Estimates, from a fitted model

Each compound, then its ML-estimated lattice thermal conductivity [W/(m K)]
YGeCu₂ 3.16
ZrCo₀.₆₉Ir₀.₃₁Sb 10.2
GeRhTe₃ 2.90